# Learned estimates of DFT results for materials that may not exist (not simulated directly)

LaAl0.25Y0.75O3/BaSnO3 interface (substrate: BaSn0.5Ge0.5O3(001)) by an ML model of a dielectric-dependent hybrid + SOC (remark: this method failed a lab check) → electron barrier from the first layer into the second layer -3.75 eV